Surrogate-model predictions

Calculations on Mo(110) grown on Pd3B(110) with ML-estimated r²SCAN+rVV10 yield a work per unit area to separate the interface into two free surfaces of 4.22 J m⁻². With ML-estimated r²SCAN+rVV10, we obtain for NdB6(111) grown on MoC(10-10) a work per unit area to separate the interface into two free surfaces of 3.07 J m⁻². Calculations on Si(100) grown on Sb2Se3(100) with ML-estimated r²SCAN+rVV10 yield a work per unit area to separate the interface into two free surfaces of 1.25 J m⁻². With ML-estimated r²SCAN+rVV10, we obtain for YCuS2(100) grown on CaHI(001) a work per unit area to separate the interface into two free surfaces of 0.25 J m⁻². Calculations on ZrRu(100) grown on LaOCl(001) with ML-estimated r²SCAN+rVV10 (remark: this method failed a lab check: work of separation) yield a work per unit area to separate the interface into two free surfaces of 0.99 J m⁻². Calculations on Pm-3m YAg(111) on F-43m BN(111)B with ML-estimated r²SCAN+rVV10 (remark: this method failed a lab check: work of separation) yield a work per unit area to separate the interface into two free surfaces of 3.59 J m⁻². Calculations on Nb6C5(11-1) grown on CaAl4O7(100) with ML-estimated r²SCAN+rVV10 (remark: this method failed a lab check: work of separation) yield a work per unit area to separate the interface into two free surfaces of 1.55 J m⁻². With ML-estimated r²SCAN+rVV10, we obtain for FeSn(0001) grown on Pt2B(10-10) a work per unit area to separate the interface into two free surfaces of 3.12 J m⁻².